Estimated by a model fitted to DFT

| Compound | Space group | System | Theory | Migration barrier [eV] |
|---|---|---|---|---|
| hafnium(IV) oxide | P2_1/c, #14 | interstitial gold diffusion, monoclinic, 2+ charge state | ML-DFT-r2SCAN | 3.24 |